Surrogate-model predictions

{"formula": "cubic BaSnO3(110)/tetragonal Bi2O2Se(103) junction", "xc": "ML-predicted r2SCAN+rVV10", "work of separation [J/m²]": 1}